# Learned estimates of DFT results for known or invented materials (not calculations)

[ML-r2SCAN] Ga2SiS (I-42d), at 300 K: phonon thermal diffusivity = 7.5 mm²/s
[ML-r2SCAN + SOC] NaRb16Fr3H20 (C2/m): conduction-electron spin splitting = 0.0 meV
[ML-r2SCAN] Re3InN5 (P4/mmm): average volume per atom = 12.0 Å^3/atom
[ML-r2SCAN+rVV10] NiZr2Sb4 (P-4m2): longitudinal elastic wave velocity (v_l) = 4.63 km/s